Surrogate-model predictions for materials that may not exist

## amorphous Zn<sub>22.4</sub>Ge<sub>9.7</sub>W<sub>6.6</sub>O<sub>61.4</sub>
ML-r2SCAN+rVV10 results
remark: a learned potential made the glass
Young's modulus E: 69 GPa

## tetragonal K<sub>3</sub>Zn<sub>2</sub>F<sub>7</sub> [No. 139], Te replacing F
ML-r2SCAN with HSE06 band edges results
remark: further charges may be stable
(+1/0) CTL above the VBM: 2.32 eV

## amorphous Te68In26Si3Ti3 oxide
ML-r2SCAN with HSE06's shift results
remark: a learned potential made the glass; this method failed a lab check
estimated optical band gap (Tauc): 3.68 eV

## HfGeO<sub>4</sub> (112)/Ru (0001) interface
ML-r2SCAN+rVV10 with HSE06 band edges results
n-type Schottky barrier: 2.85 eV

## CuInS<sub>2</sub> (103) [I-42d] covered by BaCl<sub>2</sub> (100) [Pnma]
ML-r2SCAN+rVV10 results
remark: this method failed a lab check
work of interfacial separation: 0.65 J/m^2

## Zn2AlPTe2 [Cmc21], (110) surface
ML-DFT (r2SCAN) results
E<sub>vac</sub> − E<sub>VBM</sub>: 5.56 eV

## monoclinic Sr<sub>6</sub>IBrN<sub>3</sub>Cl [No. 14]
ML-DFT (r2SCAN) results
K<sub>0</sub>: 44.7 GPa

## hexagonal Sr<sub>2</sub>Au<sub>3</sub>Zn<sub>6</sub> [No. 189]
ML-DFT (r2SCAN) results
K<sub>0</sub>: 65 GPa

## tetragonal Ti<sub>2</sub>MoP<sub>2</sub> [No. 127], interchange of one P atom and one Mo atom, charge: 0
ML-DFT (r2SCAN) results
energy required to interchange two atoms on nearby lattice sites: 4.01 eV

## Ge<sub>1−x</sub>Sn<sub>x</sub> (x = 0.0625)/Si<sub>1−x</sub>Ge<sub>x</sub> (x = 0.5) heterojunction grown on Si<sub>0.25</sub>Ge<sub>0.75</sub>(001)
ML-HSE06 with spin–orbit coupling results
remark: this method failed a lab check
E<sub>c</sub>(Si<sub>0.5</sub>Ge<sub>0.5</sub>) - E<sub>c</sub>(Ge<sub>0.9375</sub>Sn<sub>0.0625</sub>): -0.24 eV

## amorphous arsenic-antimony-tellurium (17 at.% As, 75 at.% Sb and 8 at.% Te)
ML-r2SCAN with HSE06's shift results
remark: a learned potential made the glass; this method failed a lab check
estimated optical band gap (Tauc): 0.27 eV

## SnO(OH)2 [Pm]
ML-DFT (r2SCAN) results
E<sub>form</sub>: -1.43 eV per atom